Provenance: each value below was estimated by a machine-learned model emulating the named method, and none was calculated or measured. Some random noise has been added.

The surrogate HSE06 pairing energy (isolated neutral defects minus neutral pair, positive if bound) for a pair of adjacent defects in SiGe (F-43m) comprising the Br-on-Ge substitution and La on the Si sublattice is 3.5 eV.
For the vacancy-dopant cluster binding energy (amount by which the neutral cluster lies below all its isolated neutral parts) for a dopant-vacancy complex of composition P3ZnV in Ge, the surrogate HSE06 value is 5.27 eV.
For a single Ni atom replacing Si adjacent to O at an interstitial site in SiGe, ordered as zinc blende (the real alloy is random), the pair binding energy (neutral charge states, negative if unbound) at the surrogate HSE06 level of theory is about 0.5 eV.
What does surrogate HSE06 give for the binding energy (neutral pair relative to its separate neutral parts, positive if bound) of the nearest-neighbour configuration of a single Sc atom replacing Si and an extra Cr atom between lattice sites in SiGe, ordered as zinc blende (the real alloy is random)? about 1.5 eV.
The short answer is that the surrogate HSE06 pair binding energy for Ca occupying one Ge site next to the O interstitial in SiGe, ordered as zinc blende (the real alloy is random) (remark: all defects neutral) is 2.1 eV.
For the Zn_i defect bound to the AlV complex in Si (Fd-3m), surrogate HSE06 gives the attachment energy (one extra neutral interstitial joining a neutral cluster, positive if bound) as about 3.9 eV.
Result for interstitial Fe and the Ca-on-Ge substitution side by side in SiGe, ordered as zinc blende (the real alloy is random), surrogate HSE06 level, pair binding energy (energy of the isolated neutral defects minus that of the neutral pair): 2.3 eV.
We consider one Ni atom in place of a host Ge atom directly beside interstitial S in SiGe, ordered as zinc blende (the real alloy is random), for which the surrogate HSE06 neutral-pair binding energy (positive when the pair is more stable than its separate neutral parts) is 1.18 eV.
Surrogate HSE06 puts the interstitial trapping energy (energy before capture minus energy after, neutral charge states throughout) for Au at an interstitial site added to the vacancy-dopant cluster S3V in Si (Fd-3m) at about 3.0 eV.
Density functional theory with surrogate HSE06 puts the pair binding energy (energy of the isolated neutral defects minus that of the neutral pair) for the H interstitial and Hf at an interstitial site in adjacent positions in the SiGe lattice at 1.9 eV.
For reference, the surrogate HSE06 binding energy (cost of moving the two defects far apart, all species neutral) for the first-neighbour pair formed by Co on the Si sublattice and an extra Li atom between lattice sites in silicon is 1.26 eV.
In surrogate HSE06, the neutral-pair binding energy associated with a single Cd atom replacing Ge directly beside an extra Ni atom between lattice sites in germanium is 1.34 eV.
The incremental binding energy (separate cluster and interstitial minus the combined complex, all neutral) that surrogate HSE06 assigns to a vacant site bordered by three Mg in substitutional positions in Si after capturing one vanadium atom in an interstitial position is 2.0 eV.
We consider a pair of adjacent defects in SiGe (F-43m) comprising interstitial Sc and interstitial F, for which the surrogate HSE06 binding energy (neutral pair relative to its separate neutral parts, positive if bound) is 1.82 eV.
For the Nb interstitial with one Te atom in place of a host Si atom as its nearest neighbour in Si, we find the surrogate HSE06 defect-pair binding energy (all species neutral, positive for attraction) to be 1.0 eV.
If surrogate HSE06 is used for a cluster of four C substituted next to a vacancy in germanium after capturing the Zr_i defect, the resulting trap binding energy (last interstitial only, all species neutral, positive if trapped) is 5.9 eV.
